Machine-learning estimates, not calculations

{"formula": "BAs", "sg": "F-43m", "case": "Mn migration by the interstitial mechanism, zinc-blende, charge 0", "xc": "ML-predicted r²SCAN", "migration barrier [eV]": 1.91}
{"formula": "diamond-cubic carbon", "case": "Sc_i diffusion, q=+1", "xc": "surrogate r²SCAN", "migration barrier [eV]": 2.44}
{"formula": "θ-alumina", "case": "Si_i diffusion, q=-2", "xc": "surrogate r²SCAN", "migration barrier [eV]": 0.92}
{"formula": "GaP", "sg": "F-43m", "case": "F migration by the vacancy mechanism, zinc-blende, on P's site, paired with a vacancy of P, charge +1", "xc": "ML-estimated r²SCAN", "migration barrier [eV]": 2.62}
{"formula": "3C-silicon carbide", "case": "Cu_i diffusion, q=0", "xc": "ML-predicted r²SCAN", "migration barrier [eV]": 1.39}
{"formula": "HfO2", "sg": "Pca21", "case": "Y migration by the vacancy mechanism, polar orthorhombic, on Hf's site, paired with a vacancy of Hf, charge -5", "xc": "estimated r²SCAN", "migration barrier [eV]": 2.87}
{"formula": "rutile titanium dioxide", "case": "diffusion of the Fe_Ti-V_Ti complex, q=0", "xc": "ML-estimated r²SCAN", "migration barrier [eV]": 1.87}
{"formula": "wurtzite gallium nitride", "case": "diffusion of the Na_Ga-V_Ga complex, q=-5", "xc": "surrogate HSE", "migration barrier [eV]": 2.29}
{"formula": "wurtzite aluminum nitride", "case": "Sb_i diffusion, q=+3", "xc": "ML-HSE", "migration barrier [eV]": 2}
{"formula": "wurtzite zinc oxide", "case": "Co_i diffusion, q=0", "xc": "surrogate r²SCAN", "migration barrier [eV]": 0.53}
{"formula": "orthorhombic yttrium fluoride", "case": "Ca_i diffusion, q=+2", "xc": "ML-r²SCAN", "migration barrier [eV]": 1.53}
{"formula": "La2O3", "sg": "P-3m1", "case": "Nb migration by the vacancy mechanism, hexagonal, on La's site, paired with a vacancy of La, charge -3", "xc": "estimated r²SCAN", "migration barrier [eV]": 1.91}
{"formula": "tetragonal zirconia", "case": "Fe_i diffusion, q=+3", "xc": "estimated r²SCAN", "migration barrier [eV]": 2.3}
{"formula": "ZnSe", "sg": "F-43m", "case": "Ru migration by the interstitial mechanism, zinc-blende, charge +2", "xc": "ML-estimated r²SCAN", "migration barrier [eV]": 1}
{"formula": "SnO", "sg": "P4/nmm", "case": "Co migration by the interstitial mechanism, tetragonal, charge +3", "xc": "estimated r²SCAN", "migration barrier [eV]": 1.01}
{"formula": "Sc2O3", "sg": "Ia-3", "case": "Hf migration by the interstitial mechanism, bixbyite, charge +2", "xc": "ML-predicted HSE", "migration barrier [eV]": 2.34}
{"formula": "zincblende zinc telluride", "case": "diffusion of the Mg_Zn-V_Zn complex, q=-2", "xc": "ML-r²SCAN", "migration barrier [eV]": 1.28}
{"formula": "rutile tin dioxide", "case": "Ti_i diffusion, q=+2", "xc": "estimated HSE", "migration barrier [eV]": 1.24}
{"formula": "hexagonal boron nitride", "case": "Co_i diffusion, q=0", "xc": "ML-predicted HSE", "migration barrier [eV]": 0.17}
{"formula": "wurtzite beryllium oxide", "case": "diffusion of the Se_O-V_O complex, q=+2", "xc": "estimated r²SCAN", "migration barrier [eV]": 3.22}
{"formula": "β-silicon nitride", "case": "P_i diffusion, q=+3", "xc": "estimated HSE", "migration barrier [eV]": 0.68}
{"formula": "ZnS", "sg": "F-43m", "case": "Li migration by the interstitial mechanism, zinc-blende, charge +1", "xc": "ML-predicted r²SCAN", "migration barrier [eV]": 0.55}
{"formula": "bixbyite indium oxide", "case": "H_i diffusion, q=+1", "xc": "ML-HSE", "migration barrier [eV]": 0.89}
{"formula": "zincblende gallium antimonide", "case": "Ni_i diffusion, q=+1", "xc": "ML-r²SCAN", "migration barrier [eV]": 0.24}